crystal	space group	method	remark	result
Bi$_{2}$HgO$_{4}$	P2$_{1}$/c	ML-r2SCAN	without LO-TO splitting	top optical phonon 612 cm-1
Mn$_{2}$CrIn$_{2}$	P4/mbm	ML-r2SCAN	-	bulk modulus 70 GPa
GaAsP (P fraction 0.3125)/AlGaAs (Al fraction 0.5) interface, (001) orientation, at the in-plane lattice constant of AlAs	-	ML-HSE06 + SOC	this method failed a lab check	hole barrier from the first layer into the second 0.23 eV
LaGa$_{0.25}$In$_{0.75}$O$_{3}$/LaScO$_{3}$ interface, (001) orientation, at the in-plane lattice constant of PbZr$_{0.5}$Ti$_{0.5}$O$_{3}$	-	an ML model of a dielectric-dependent hybrid + SOC	this method failed a lab check	hole barrier from the first layer into the second 0.17 eV
CoNi$_{5}$Pt$_{6}$	Immm	ML-r2SCAN	-	bulk modulus 231 GPa
monoclinic Ga$_{4}$GeO$_{8}$(001) grown on hexagonal Na$_{3}$P(0001)	-	ML-r²SCAN+rVV10 with HSE06 band edges	-	valence offset (film less substrate) -3.72 eV
amorphous Al80Sr13La7 oxynitride with 36% N	-	ML-r2SCAN	a learned potential made the glass	static dielectric constant 11.2
Sr$_{3}$Am$_{3}$Mn$_{3}$PSe$_{11}$	Immm	ML-r2SCAN	-	plasma frequency 1.06 eV
a-Ge$_{8}$Si$_{10}$As$_{19}$Se$_{19}$S$_{44}$ (at.%)	-	an ML model of a learned potential	-	density 2.85 g/cm³
R-3m Sb(0001) on P-4m2 InGaP2(001) [zincblende (100)]	-	ML-r²SCAN+rVV10 with HSE06 band edges	this method failed a lab check	electron barrier 1.28 eV
K$_{14}$Ca$_{6}$Ta$_{3}$NbO$_{23}$	C2/m	ML-r2SCAN	-	mean electron mass 1.87 m_e
Ba$_{3}$Pt$_{2}$InO$_{9}$	P6$_{3}$/mmc	ML-r2SCAN	-	predicted band gap 0.00 eV